These calculated values have been blurred a little, so none is exact.

The table lists the approximate r2SCAN (VASP, relaxed) change in n-type Schottky barrier height for substitutional S on the Ge site coordinated by 5 Ti and 1 Ge (site 1) in an amorphous Ti0.50(Si,Ge)0.50 contact layer on Si0.5Ge0.5 (sample 13) as 0.07 eV.
Within the approximate hybrid DFT (HSE06) approximation, the pair binding energy for neutral defects (isolated defects minus complex) for the boron-gallium pair (BAl–GaAl) in 2H-AlN takes the value -0.1 eV.
When interstitial aluminum diffusion in orthorhombic YF3 (charge state +3) is treated with approximate DFT (r2SCAN), the E_m along [0 1 0] is about 2.13 eV.
Q: What is the approximate hybrid DFT (HSE06) pair binding energy for neutral defects (isolated defects minus complex) for the nitrogen-hydrogen pair (N(B)–H(i)) in h-BN? A: about 2.2 eV.
Note on the GaAs–AlAsP (P content 62.5%) heterointerface grown on GaAs(110): CBM of AlAs0.375P0.625 relative to GaAs with approximate HSE06 + SOC is about -0.16 eV.
The table lists the approximate HSE06 + SOC VBM of In0.0625Al0.9375P relative to In0.25Al0.75P for In0.0625Al0.9375P/In0.25Al0.75P on In0.25Al0.75P(001) as about -0.2 eV.
For reference, the approximate hybrid DFT (HSE06) 3D migration barrier for Br migration by the interstitial mechanism in BeO (P63mc, wurtzite, charge -1) is about 2.8 eV.
Based on approximate r2SCAN+rVV10 with HSE06 band edges, the VBM of MgF2 relative to BaGeF6 for the MgF2(100) [P42/mnm]/BaGeF6(11-20) [R-3m] heterointerface is estimated at 0.5 eV.
The 3D migration barrier obtained with approximate hybrid DFT (HSE06) for interstitial magnesium diffusion in ordered zinc-blende SiGe (charge state +2) is 1.1 eV.
Approximate DFT (r2SCAN) puts the segregation energy from bulk Al0.5Ga0.5As for Zn replacing Al or Ga at the interface of Al0.5Ga0.5As grown on GaAs(001) (0.78×10¹⁴ per cm²) at about -0.11 eV.
For a system consisting of the carbon-vacancy pair (CSi–VO) in quartz (SiO2) (P3221) (remark: some electrons of C_Si–v_O(-3) may be the host's own; C_Si–v_O(-3) may not be converged), the approximate hybrid DFT (HSE06) (2-/3-) thermodynamic transition level above the valence band edge is about 8.0 eV.
For the germanium-hydrogen pair (Ge(Si)–H(i)) in β-Si3N4, the approximate DFT (r2SCAN) (+/-) thermodynamic transition level above the valence band edge is 2.2 eV.
The approximate hybrid DFT (HSE06) number for the pair binding energy for Fermi energy at the valence band edge (isolated defects minus complex) of the selenium-silicon pair (SeAs–SiAs) in zinc-blende GaAs (F-43m) is about 0.02 eV.
